Output of a DFT surrogate for possibly hypothetical materials (not first-principles results)

With an ML model of the study of a defect (r2SCAN+rVV10, against HSE06's band edges), we obtain for a Zn_i center in orthorhombic AgCuWS4 (No. 23) (remark: further charges may be stable) an energy of formation of the defect with the Fermi energy at the gap centre, in the growth limit that favours it of 2.83 eV.
Calculations on orthorhombic Ag2CdSiS4 (No. 33) with ML-r2SCAN yield a mean κ_lat at 300 K with no phonon–isotope scattering (r2SCAN phonon BTE) of 0.51 W/m·K.
With ML-r2SCAN+rVV10, we obtain for amorphous Sn41Zn38In12Co9 oxide (remark: a learned potential made the glass) a mass density ρm of 6.31 g/cc.
With ML-r2SCAN+rVV10, we obtain for a-La0.51Sr0.18Zr0.17Al0.14O0.69N0.54 (remark: a learned potential made the glass) a formation energy per atom of -2.55 eV/atom.
With ML-r2SCAN+rVV10, we obtain for tetragonal UOCl4 (No. 87) a mh* of 4.2 m0.
Calculations on the Bi(0001)/PbWO4(101) interface with ML-r2SCAN+rVV10 (remark: this method failed a lab check) yield an ideal work of separation (W_sep) of 0.27 J m-2.
With ML-r2SCAN+D4, we obtain for hexagonal Ni7B3 (No. 186) a predicted electronic band gap of 0.00 eV.
With ML-HSE06 + SOC, we obtain for the Al0.375In0.625Sb–In0.125Al0.3125Ga0.5625Sb heterointerface, (110) orientation, at the in-plane lattice constant of GaSb (remark: this method failed a lab check) a band offset VBM(In0.625Al0.375Sb) − VBM(In0.125Al0.3125Ga0.5625Sb) of 0.15 eV.